Estimates, from a fitted model

Ba1 Ge4 Na2 Sn1 features an ML-estimated band gap energy of 0.90 eV.

H10 Mg3 Zn2 features an ML-estimated average atomic volume of 8.01 Å³ per atom.

AgGeN (R3m) features an ML-estimated formation enthalpy of 0.14 eV per atom.

Mg0.9Cd0.1ZnSn2As4 features an ML-estimated band gap energy of 0.67 eV.

Dy₂Ti₀.₈₄Zr₁.₁₆O₇ features an ML-estimated high-frequency relative permittivity of 4.35.

As2 F3 La5 S9 features an ML-estimated band gap energy of 3.05 eV.

In1.6O0.4 features an ML-estimated formation enthalpy of -0.36 eV per atom.